# Estimates from a network trained on simulations for materials that may not exist

Formula  Theory  Unrelaxed work of separation [J/m²]
TaSe₂/monolayer BiOBr  ML-r²SCAN+rVV10  0.2
CuZn (110)/monolayer SnSe₂  ML-r²SCAN+rVV10  3.8
Sn (100)/monolayer α-In₂Se₃ (tetrahedral In down)  ML-r²SCAN+rVV10  0.3
Ag (111)/monolayer HfS₂  ML-r²SCAN+rVV10  0.7